Estimates, from a fitted model

# ML-estimated mean atomic volume [Å³ per atom]
LaNd2Pd2I3 is 31
Sr6AlMo4N13 is 15.7
NaTi3BO8 is 11.4
DyTaS4 is 21
Ag6Ga6S17 is 22
Na4Br2Te is 29
NiCr2Se4 is 18.1
CsBi2Rh2 is 29